Provenance: each value below was estimated by a machine-learned model emulating the named method, and none was calculated or measured. Some random noise has been added.

The relaxed separation work (lower of the values for leaving the impurity on the film or on the substrate) obtained with estimated r²SCAN for the strontium(111)-on-Al-terminated 211 MAX-type Ti2AlC(0001) interface carrying Zr at 1.57 monolayer coverage (remark: not checked against measurements) is 1.8 J/m².
In estimated r²SCAN, the energy of segregation (dopant at the optimal interface site minus dopant in the semiconductor) associated with the vanadium disilicide/germanium(110) heterointerface hosting Bi on a host lattice site (remark: an idealized interface) is -1.04 eV.
If you need the relaxed work of adhesion for a layer of iridium(111) on a substrate of ruthenium diboride-type ruthenium diboride (110) with a sheet density of 9.1e14 C atoms per cm² sandwiched between them (remark: this method has passed no lab check, and failed one on pairs that react), estimated r²SCAN+rVV10 gives 3.4 J/m².
For platinum(111) in contact with zirconia(210) (polar orthorhombic hafnia type) across an interface containing O at a dose of 8.6e14 cm^-2 (remark: not checked against measurements), we find the estimated r²SCAN relaxed film-substrate work of separation to be about 0.70 J/m².
The estimated r²SCAN+rVV10 number for the relaxed interfacial work of separation of the titanium(0001)-on-rock salt-type hafnium carbide (001) interface carrying 5.6 atoms/nm² of N (remark: this method has passed no lab check, and failed one on pairs that react) is 2.81 J/m².
We consider an extra F atom between lattice sites bound to a vacancy with four B on neighbouring lattice sites in Si-I (remark: all defects neutral), for which the estimated HSE06 stepwise interstitial binding energy is 3.0 eV.
Estimated HSE06 predicts the binding energy of the complex (positive means attraction) for neutral defects for the complex formed by a substitutional Mn dopant and the Ta interstitial in diamond-cubic Ge to be 2.7 eV.
For the Na_i defect located at the silicon(001)/lanthanum boundary (remark: an idealized interface), estimated r²SCAN gives the interfacial segregation energy as -0.70 eV.
Going by estimated HSE06, the binding energy Eb for neutral pair from neutral constituents (energy released on pairing) for Cu on La's site next to Y on La's site in hexagonal La2O3 (P-3m1) should be -0.03 eV.
If estimated r²SCAN is used for Al3Sc(111) on rutile-type magnesium fluoride (110) with a sheet density of 1.1e15 S atoms per cm² trapped beneath the film (remark: not checked against measurements), the resulting interfacial work of separation (both surfaces relaxed, impurity retained by the one that binds it more strongly) is 0.2 J/m².
The predicted dopant segregation energy (best interface site relative to the semiconductor interior, negative if the interface is preferred) for an extra Mn atom between lattice sites at the interface between Lu3Si5 and germanium(111) (remark: an idealized interface), using estimated r²SCAN, is -2.58 eV.
Here the relaxed interfacial work of separation for gold(001) in contact with tugarinovite-type molybdenum dioxide (010) across an interface containing a sheet density of 6.8e14 S atoms per cm² (remark: this method has passed no lab check, and failed one on pairs that react) is given by estimated r²SCAN+rVV10 as about 0.5 J/m².
If estimated r²SCAN+rVV10 is used for the titanium(0001)/niobium monoxide-type niobium monoxide (110) interface after the addition of Cl at an areal density of 4.0 nm^-2 (remark: this method has passed no lab check, and failed one on pairs that react), the resulting work of adhesion (energy per area to part the interface into relaxed surfaces, leaving the impurity where the energy is lower) is 2.6 J/m².
With the estimated r²SCAN+rVV10 functional, the separation energy per unit area (after relaxation, impurity kept on the side that minimizes the energy) for cadmium(0001) deposited over F impurities at 6.4e14 cm⁻² on Mo-terminated cubic perovskite-type strontium molybdate(IV) (001) (remark: this method has passed no lab check, and failed one on pairs that react) works out to 0.46 J/m².
In the case of the Li$_{Zr}$–S$_{i}$ complex in monoclinic ZrO$_2$, the binding energy of the complex (energy cost of separating the pair) for neutral defects from estimated HSE06 is about 3.9 eV.
We report the estimated r²SCAN relaxed film-substrate work of separation for lead(001) deposited over 11.4 atoms/nm² of B on anti-rutile-type dititanium nitride (111) (remark: not checked against measurements) as about 0.6 J/m².
